rhombohedral Al2O3 (01-12) with a trigonal CaMg2As2 (0001) overlayer, coincidence cell 2
functional: ML-r2SCAN+rVV10
shortest distance across: 2.00 Å

rhombohedral RbHoSe2 (0001) with a trigonal Er2O2Se (0001) overlayer
functional: ML-r2SCAN+rVV10
shortest distance across: 3.19 Å

cubic InAs (111)A with a rhombohedral SrNiF6 (11-20) overlayer
functional: ML-r2SCAN+rVV10
shortest distance across: 2.00 Å

tetragonal Sr3SiO5 (110) with a cubic MgSe (100) overlayer
functional: ML-r2SCAN+rVV10
shortest distance across: 1.91 Å

Pnma Cr3C(011) on Fm-3m BaSe(100)
functional: ML-r2SCAN+rVV10
shortest distance across: 2.48 Å

P63mc ZnS(10-10) [4H polytype] on P-4m2 AlInAs2(112) [zincblende (110)]
functional: ML-r2SCAN+rVV10
shortest distance across: 2.32 Å

P42/mnm CoGa3(111) on P6/mmm ZrB2(10-11)
functional: ML-r2SCAN+rVV10
shortest distance across: 2.05 Å

orthorhombic Ga (111) with a rhombohedral CsICl2 (11-20) overlayer
functional: ML-r2SCAN+rVV10
shortest distance across: 2.29 Å

trigonal Ge2Sb2Te5 (0001) with an orthorhombic NbB (001) overlayer
functional: ML-r2SCAN+rVV10
shortest distance across: 2.46 Å

tetragonal CuBS2 (101) with a tetragonal Gd2BiO2 (101) overlayer
functional: ML-r2SCAN+rVV10
shortest distance across: 1.92 Å

Cmcm Ta3N5(001) on I-42d AgAlS2(103)
functional: ML-r2SCAN+rVV10
shortest distance across: 1.82 Å

hexagonal CdSe (0001)A with a cubic Nb (111) overlayer
functional: ML-r2SCAN+rVV10
shortest distance across: 2.61 Å